Machine-learning estimates, not calculations

ML-predicted r2SCAN+rVV10 run on tetragonal Pb₂ZrTiO₆(110) [perovskite (100)]/cubic BeTe(110) stack finished: work of separation = 0.57 J/m²
ML-predicted r2SCAN+rVV10 run on cubic Nb₃Te(110)/cubic TmAu(110) stack finished: work of separation = 3 J/m²
ML-predicted r2SCAN+rVV10 run on cubic LiF(100)/orthorhombic In₄Se₃(100) stack finished: work of separation = 0.33 J/m²
ML-predicted r2SCAN+rVV10 run on Pm-3m Fe4N(110) on Fddd Sc2Se3(001) (remark: this method failed a lab check: work of separation) finished: work of separation = 1.66 J/m²
ML-predicted r2SCAN+rVV10 run on hexagonal Tm(0001)/trigonal Pd₃P₂S₈(0001) stack (remark: this method failed a lab check: work of separation) finished: work of separation = 2.2 J/m²
ML-predicted r2SCAN+rVV10 run on R32 Ni3S2(10-11) on F-43m LiAlGe(110) (remark: this method failed a lab check: work of separation) finished: work of separation = 1.3 J/m²
ML-predicted r2SCAN+rVV10 run on orthorhombic Co₂Si(100)/hexagonal Nb₃Te₄(10-10) stack finished: work of separation = 2.43 J/m²
ML-predicted r2SCAN+rVV10 run on cubic Cu(100)/orthorhombic Cs₂Se₃(010) stack (remark: this method failed a lab check: work of separation) finished: work of separation = 1.15 J/m²
ML-predicted r2SCAN+rVV10 run on orthorhombic LaRh(001)/tetragonal WSi₂(110) stack finished: work of separation = 2.85 J/m²
ML-predicted r2SCAN+rVV10 run on cubic RbF(100)/rhombohedral NaN₃(01-12) stack finished: work of separation = 0.26 J/m²
ML-predicted r2SCAN+rVV10 run on cubic PdCu₃(100)/hexagonal BaAg₅(11-21) stack finished: work of separation = 2.44 J/m²
ML-predicted r2SCAN+rVV10 run on Pm-3m Ni3Ge(111) on Pnma Ca2Si(100) (remark: this method failed a lab check: work of separation) finished: work of separation = 1.54 J/m²
ML-predicted r2SCAN+rVV10 run on cubic NdPt₂(111)/orthorhombic BaPd(010) stack finished: work of separation = 1.81 J/m²
ML-predicted r2SCAN+rVV10 run on Fm-3m Co2MnGa(111) on Pm-3m Ti3AlN(100) finished: work of separation = 4.35 J/m²
ML-predicted r2SCAN+rVV10 run on cubic Ir(100)/tetragonal Zr₂Si(211) stack finished: work of separation = 5.95 J/m²
ML-predicted r2SCAN+rVV10 run on tetragonal Ir₃Si(101)/trigonal Ti₃O(10-10) stack finished: work of separation = 4.88 J/m²
ML-predicted r2SCAN+rVV10 run on hexagonal Ti₅Si₃(10-10)/cubic PbF₂(110) stack (remark: this method failed a lab check: work of separation) finished: work of separation = 2.19 J/m²
ML-predicted r2SCAN+rVV10 run on cubic NbRh₃(111)/hexagonal ZrB₂(0001) stack finished: work of separation = 5.93 J/m²
ML-predicted r2SCAN+rVV10 run on cubic LaPd₃(100)/hexagonal SrAs(10-10) stack (remark: this method failed a lab check: work of separation) finished: work of separation = 2.17 J/m²
ML-predicted r2SCAN+rVV10 run on F-43m AlP(100) on Fd-3m C(100) finished: work of separation = 4.08 J/m²
ML-predicted r2SCAN+rVV10 run on Ag(001) on PdSi(111) (MnP structure) (remark: this method has passed no lab check, and failed one on pairs that react) finished: work of separation = 2.05 J/m²
ML-predicted r2SCAN+rVV10 run on Im-3m Ta(100) on P63/mmc BaAgP(10-10) (remark: this method failed a lab check: work of separation) finished: work of separation = 1.68 J/m²
ML-predicted r2SCAN+rVV10 run on Fm-3m BaS(100) on I-4 BAsO4(100) finished: work of separation = 0.43 J/m²
ML-predicted r2SCAN+rVV10 run on cubic GdSb(100)/cubic LaMg(100) stack finished: work of separation = 1.88 J/m²
ML-predicted r2SCAN+rVV10 run on cubic Mo(110)/cubic Co₂MnSi(110) stack finished: work of separation = 4.93 J/m²
ML-predicted r2SCAN+rVV10 run on hexagonal ZrTe(10-11)/orthorhombic FeAs₂(010) stack (remark: this method failed a lab check: work of separation) finished: work of separation = 2.31 J/m²
ML-predicted r2SCAN+rVV10 run on Pnma LaYO3(110) on R3m InSe(0001) finished: work of separation = 0.28 J/m²
ML-predicted r2SCAN+rVV10 run on P-6m2 WC(10-10) on Pm-3m ZrRh3(100) finished: work of separation = 5.81 J/m²
ML-predicted r2SCAN+rVV10 run on orthorhombic TaB(111)/hexagonal InN(10-10) stack (remark: this method failed a lab check: work of separation) finished: work of separation = 3.18 J/m²
ML-predicted r2SCAN+rVV10 run on orthorhombic BaAg₂(112)/cubic YH₂(110) stack finished: work of separation = 1.32 J/m²
ML-predicted r2SCAN+rVV10 run on tetragonal FePt(100)/orthorhombic PdS₂(001) stack (remark: this method failed a lab check: work of separation) finished: work of separation = 1.79 J/m²
ML-predicted r2SCAN+rVV10 run on hexagonal Ti₂AlC(0001)/cubic VIr₃(111) stack finished: work of separation = 5.73 J/m²